Crystal	Symmetry	Method	Result
MgSiO3	Cmcm	ML-r2SCAN+U	αV/3 at room temperature 9.4 10⁻⁶/K
Sr₆Ca₁₂B₃Pd₁₀Rh₁₈	P6̄2m, #189	ML-r2SCAN, quasi-harmonic to first order	mean linear thermal expansion coefficient at room temperature from r2SCAN 12.1 10⁻⁶/K
Hf₂VCo₉B₈	P6̄m2, #187	ML-r2SCAN, quasi-harmonic to first order	mean linear thermal expansion coefficient at room temperature from r2SCAN 7.4 10⁻⁶/K
Ta₃In₅Bi₂O₁₈	P1̄, #2	ML-r2SCAN, quasi-harmonic to first order	mean linear thermal expansion coefficient at room temperature from r2SCAN 6.1 10⁻⁶/K
AgGaO2	I-42d	ML-r2SCAN, quasi-harmonic to first order	mean linear thermal expansion coefficient at room temperature from r2SCAN 5.0 10⁻⁶/K
Cu3SiO5	Pmn21	ML-r2SCAN, quasi-harmonic to first order	mean linear thermal expansion coefficient at room temperature from r2SCAN 7.7 10⁻⁶/K
ScGaTe₃	R3m, #160	ML-r2SCAN+rVV10, quasi-harmonic to first order	mean linear thermal expansion coefficient at room temperature from r2SCAN 10.0 10⁻⁶/K
Nb2Cu2SnAu3S10	I4/mmm	ML-r2SCAN+rVV10, quasi-harmonic to first order	mean linear thermal expansion coefficient at room temperature from r2SCAN 9.3 10⁻⁶/K
Sc₂CoIr₃	R3̄m, #166	ML-r2SCAN, quasi-harmonic to first order	mean linear thermal expansion coefficient at room temperature from r2SCAN 8.3 10⁻⁶/K
YZn8Co15S32	R-3m	ML-r2SCAN+rVV10, quasi-harmonic to first order	mean linear thermal expansion coefficient at room temperature from r2SCAN 7.3 10⁻⁶/K
Hf₂Mn₃Rh	P4₃32, #212	ML-r2SCAN, quasi-harmonic to first order	mean linear thermal expansion coefficient at room temperature from r2SCAN 9.6 10⁻⁶/K
Mg₂ZnAs₂	P4₂mc, #105	ML-r2SCAN meta-GGA	αV/3 at room temperature 14.5 10⁻⁶/K
ScHf₃	P4̄2m, #111	ML-r2SCAN meta-GGA	αV/3 at room temperature 7.4 10⁻⁶/K
Ti₇VN₈	Fm3̄m, #225	ML-r2SCAN meta-GGA	αV/3 at room temperature 6.9 10⁻⁶/K
Y₂O₂(O₂)	P3₁21, #152	ML-r2SCAN meta-GGA	αV/3 at room temperature 7.3 10⁻⁶/K
Sc₆GeS₄	C2/m, #12	ML-r2SCAN, quasi-harmonic to first order	mean linear thermal expansion coefficient at room temperature from r2SCAN 11.2 10⁻⁶/K
Ca₂MnC₃₇	P6̄m2, #187	ML-r2SCAN meta-GGA	αV/3 at room temperature 5.8 10⁻⁶/K
Pt₂RhIn	I4̄m2, #119	ML-r2SCAN, quasi-harmonic to first order	mean linear thermal expansion coefficient at room temperature from r2SCAN 10.4 10⁻⁶/K
VAu₂	I4/mmm, #139	ML-r2SCAN, quasi-harmonic to first order	mean linear thermal expansion coefficient at room temperature from r2SCAN 13.8 10⁻⁶/K
CaNiRh	Imma, #74	ML-r2SCAN+rVV10, quasi-harmonic to first order	mean linear thermal expansion coefficient at room temperature from r2SCAN 11.7 10⁻⁶/K
Mg₅Ni₁₀Si₁₆	F4̄3m, #216	ML-r2SCAN, quasi-harmonic to first order	mean linear thermal expansion coefficient at room temperature from r2SCAN 10.3 10⁻⁶/K
La₂RuRh₄B₄	Fmmm, #69	ML-r2SCAN, quasi-harmonic to first order	mean linear thermal expansion coefficient at room temperature from r2SCAN 7.6 10⁻⁶/K
Mg₂Ni₄C	I4/mmm, #139	ML-r2SCAN meta-GGA	αV/3 at room temperature 11.6 10⁻⁶/K
HfTiSi	Pnma, #62	ML-r2SCAN, quasi-harmonic to first order	mean linear thermal expansion coefficient at room temperature from r2SCAN 7.2 10⁻⁶/K